Surrogate-model predictions

crystal & theory & remark & ideal work of separation [J/m^2] \\
\hline
CoSn(20-21) [P6/mmm] on top of FeAs2(010) [Pnnm] & ML-estimated r²SCAN+rVV10 & this method failed a lab check: work of separation & 1.9 \\
MgS(100) [Fm-3m] on top of Ca3Ti2O7(100) [Cmc21] & ML-estimated r²SCAN+rVV10 & - & 1.63 \\
Pm-3m ScRh3(100) on Fm-3m Cu(110) & ML-estimated r²SCAN+rVV10 & - & 3.75 \\
Lu(0001) [P63/mmc] on top of ScRh3(100) [Pm-3m] & ML-estimated r²SCAN+rVV10 & - & 5.22 \\
Pd2Ge(10-10) [P-62m] on top of YB2(10-11) [P6/mmm] & ML-estimated r²SCAN+rVV10 & - & 3.09 \\
NdCd(110) [Pm-3m] on top of LaTaO4(100) [P21/c] & ML-estimated r²SCAN+rVV10 & this method failed a lab check: work of separation & 1.56 \\
R-3m PtCoO2(01-12) on I4/mmm VNi3(101) & ML-estimated r²SCAN+rVV10 & - & 4.11 \\
K(110) on a Zr-terminated orthorhombic perovskite-type SrZrO3(010) substrate & ML-estimated r²SCAN+rVV10 & this method failed a lab check: a work of adhesion's change between two substrates & 0.64 \\